Surrogate-model predictions for real and hypothetical materials

We ran ML-r²SCAN on a Co₃Bi electrode on SiO₂ (remark: a learned potential made the glass; this method failed a lab check) and found that its effective work function is 4.10 eV.
We ran ML-r²SCAN on a crystalline Mo₃ScN₄ electrode on HfO₂, interfacial oxygen 7 nm⁻² (remark: a learned potential made the glass; this method failed a lab check) and found that its effective work function is 5.03 eV.
When a largely disordered BeTa electrode on ZrO₂, interfacial oxygen 4.5 nm⁻² is calculated with ML-r²SCAN (remark: a learned potential made the glass; this method failed a lab check), the effective work function is 3.71 eV.
We ran ML-r²SCAN on a Pd₃Sr electrode on HfO₂, interfacial oxygen 7 nm⁻² (remark: a learned potential made the glass; this method failed a lab check) and found that its effective work function is 5.00 eV.
When a crystalline Ru₃Pt electrode on ZrO₂, interfacial oxygen 7 nm⁻² is calculated with ML-r²SCAN (remark: a learned potential made the glass; this method failed a lab check), the effective work function is 5.78 eV.
We ran ML-r²SCAN on a RuTi electrode on HfSiO₄ (remark: a learned potential made the glass; this method failed a lab check) and found that its effective work function is 4.12 eV.
When a crystalline TaZrC₂ electrode on HfSiO₄ is calculated with ML-r²SCAN (remark: a learned potential made the glass; this method failed a lab check), the effective work function is 4.19 eV.
When a CrPt electrode on HfSiO₄ is calculated with ML-r²SCAN (remark: a learned potential made the glass; this method failed a lab check), the effective work function is 4.70 eV.
When crystalline WC on amorphous SiO2 is calculated with ML-r²SCAN (remark: a learned potential made the glass; this method failed a lab check), the effective work function is 4.24 eV.
We ran ML-r²SCAN on a crystalline Mo₃Ni electrode on ZrO₂ (remark: a learned potential made the glass; this method failed a lab check) and found that its effective work function is 4.01 eV.
We ran ML-r²SCAN on crystalline HfMg on amorphous SiO2 (remark: a learned potential made the glass; this method failed a lab check) and found that its effective work function is 3.46 eV.
We ran ML-r²SCAN on Ni3Mo on amorphous ZrO2 with 4.5 O/nm² between them (remark: a learned potential made the glass; this method failed a lab check) and found that its effective work function is 4.71 eV.
We ran ML-r²SCAN on a largely disordered Ir₃La electrode on ZrO₂, interfacial oxygen 4.5 nm⁻² (remark: a learned potential made the glass; this method failed a lab check) and found that its effective work function is 4.28 eV.
We ran ML-r²SCAN on a crystalline WNiN₂ electrode on ZrO₂ (remark: a learned potential made the glass; this method failed a lab check) and found that its effective work function is 4.10 eV.
We ran ML-r²SCAN on a crystalline Ti₃YN₄ electrode on HfO₂ (remark: a learned potential made the glass; this method failed a lab check) and found that its effective work function is 3.54 eV.
We ran ML-r²SCAN on a Ru₃La electrode on HfO₂, interfacial oxygen 2 nm⁻² (remark: a learned potential made the glass; this method failed a lab check) and found that its effective work function is 3.68 eV.
We ran ML-r²SCAN on an AgSc electrode on ZrO₂ (remark: a learned potential made the glass; this method failed a lab check) and found that its effective work function is 3.59 eV.
We ran ML-r²SCAN on Tc3Mg on amorphous Al2O3 (remark: a learned potential made the glass; this method failed a lab check) and found that its effective work function is 3.53 eV.
We ran ML-r²SCAN on crystalline MoPtC2 on amorphous Al2O3 with 7 O/nm² between them (remark: a learned potential made the glass; this method failed a lab check) and found that its effective work function is 5.17 eV.
When a crystalline Ti₃ScC₄ electrode on ZrO₂, interfacial oxygen 2 nm⁻² is calculated with ML-r²SCAN (remark: a learned potential made the glass; this method failed a lab check), the effective work function is 3.50 eV.
We ran ML-r²SCAN on a crystalline Hf₃MoN₄ electrode on Al₂O₃, interfacial oxygen 2 nm⁻² (remark: a learned potential made the glass; this method failed a lab check) and found that its effective work function is 3.89 eV.
When VAu on amorphous ZrO2 is calculated with ML-r²SCAN (remark: a learned potential made the glass; this method failed a lab check), the effective work function is 4.18 eV.
We ran ML-r²SCAN on Cd3Ru on amorphous ZrO2 (remark: a learned potential made the glass; this method failed a lab check) and found that its effective work function is 3.87 eV.
We ran ML-r²SCAN on a Ga₃Sb electrode on Al₂O₃, interfacial oxygen 4.5 nm⁻² (remark: a learned potential made the glass; this method failed a lab check) and found that its effective work function is 4.66 eV.
We ran ML-r²SCAN on a Ti₃Sr electrode on SiO₂ (remark: a learned potential made the glass; this method failed a lab check) and found that its effective work function is 2.85 eV.
When a crystalline Nb₃Cd electrode on HfO₂, interfacial oxygen 7 nm⁻² is calculated with ML-r²SCAN (remark: a learned potential made the glass; this method failed a lab check), the effective work function is 3.99 eV.
We ran ML-r²SCAN on a Sc₃Mn electrode on HfO₂ (remark: a learned potential made the glass; this method failed a lab check) and found that its effective work function is 3.33 eV.
We ran ML-r²SCAN on a Hf₃Au electrode on SiO₂ (remark: a learned potential made the glass; this method failed a lab check) and found that its effective work function is 3.84 eV.
We ran ML-r²SCAN on crystalline W3VN4 on amorphous Al2O3 (remark: a learned potential made the glass; this method failed a lab check) and found that its effective work function is 5.13 eV.
When WMo on amorphous HfO2 is calculated with ML-r²SCAN (remark: a learned potential made the glass; this method failed a lab check), the effective work function is 3.85 eV.
When a CoV electrode on HfO₂ is calculated with ML-r²SCAN (remark: a learned potential made the glass; this method failed a lab check), the effective work function is 3.95 eV.
When a crystalline Mg₃TiN₄ electrode on HfO₂, interfacial oxygen 4.5 nm⁻² is calculated with ML-r²SCAN (remark: a learned potential made the glass; this method failed a lab check), the effective work function is 4.03 eV.